Output of a DFT surrogate for materials that may not exist:

According to ML-r2SCAN+U, CaGaVO4 [P4122] has a stiffness coefficient c66 of 59 GPa.